Estimates for ideal, clean interfaces

Formula & Theory & Remark & Work of separation [J/m²] \\
\hline
trigonal Ti3O(10-11) on a tetragonal Ba2SnO4(001) substrate & surrogate r2SCAN+rVV10 & this method failed a lab check: work of separation & 1.76 \\
Ca-terminated CaZrO3(010)–Al(001) interface & surrogate r2SCAN+rVV10 & this method failed a lab check: a work of adhesion's change between two substrates & 1.23 \\
hexagonal Ho(10-11) on a body-centered tetragonal In(001) substrate & surrogate r2SCAN+rVV10 & - & 2.26 \\
body-centered tetragonal In(101) on a rhombohedral Fe2O3(0001) substrate & surrogate r2SCAN+rVV10 & this method failed a lab check: work of separation & 1.36 \\